Machine-learning estimates, not calculations

At the ML-HSE06 level, N occupying one O site as a nearest neighbour of Te substituting for O in baddeleyite-type HfO2 (remark: shallow levels aren't counted) shows a +7/+5 charge-state transition energy above the VBM of 0.81 eV.
According to ML-predicted HSE06, a complex of substitutional Sc on the Si sublattice and an extra, interstitial H atom in diamond cubic Si (Fd-3m) has a binding energy of the complex formed via Sc_Si(-1) + H_i(+1) → Sc_Si–H_i(0) of 1.26 eV.
According to surrogate HSE06, Hf on Si's site next to interstitial Fe in α-quartz SiO2 has a pair binding energy (Hf_Si(0) + Fe_i(+1) → Hf_Si–Fe_i(+1)) of 0.23 eV.
At the ML-estimated r2SCAN level, vacancy-assisted Bi on C sites (with V_C) in charge state +1 in SiC (P63mc) (4H) shows a diffusion barrier of 6.22 eV.
According to estimated r2SCAN, Lu migration by the interstitial mechanism in HfSiO4 (I41/amd) (zircon-type, charge +3) has an energy barrier for diffusion (excluding formation) of 1.34 eV.
At the ML-estimated HSE06 level, the In-on-Zn substitution paired with substitutional Br on the O site at nearest-neighbour distance in wurtzite ZnO shows a neutral complex dissociation energy of -0.75 eV.
According to ML-predicted HSE06, an extra, interstitial Cu atom beside substitutional Al on the Ga sublattice in wurtzite GaN (remark: shallow levels aren't counted) has a +1/-1 charge-state transition energy above the VBM of 3.13 eV.
According to surrogate HSE06, tungsten migration by the vacancy mechanism in Al2O3 (R-3c) (corundum, on Al's site, paired with a vacancy of Al, charge -2) has a long-range migration barrier of 2.82 eV.
According to ML-predicted HSE06, a nearest-neighbor pair of a Sc atom occupying a W site and N substituting for S in 2H-WS2 (P63/mmc) has a binding energy in the neutral charge state of 0.6 eV.
At the ML-HSE06 level, the nearest-neighbour configuration of the V_Te defect and substitutional Be on the Zn site in zinc-blende ZnTe shows a stabilization energy of the pair in Be_Zn(0) + v_Te(0) → Be_Zn–v_Te(0) of 0.09 eV.
According to ML-estimated HSE06, Zn_Zr with a neighbouring V_Zr carrying total charge -4 in ZrO2 (P21/c) (monoclinic) has an energy barrier for diffusion (excluding formation) of 2.68 eV.
According to ML-estimated HSE06, S in place of one O atom next to a Si_In substitution in InGaZnO4 (P2/m) (an ordered alloy) has a binding energy (positive if they attract) (between neutral defects) of 0.22 eV.